## Ca12Cu5In (P63/mcm)
ML-rev-vdW-DF2 results
formation energy: -0.1 eV per atom

## F12GaLiMg4 (I41md, No. 109)
ML-DFT-r2SCAN results
formation energy: -3.6 eV per atom

## Cd2FIK4Se6Y2 (Pm, No. 6)
ML-DFT-r2SCAN results
formation energy: -1.8 eV per atom

## Mo2O13Pb3Zr2 (C2/c, No. 15)
ML-r²SCAN+rVV10 results
formation energy: -2.4 eV per atom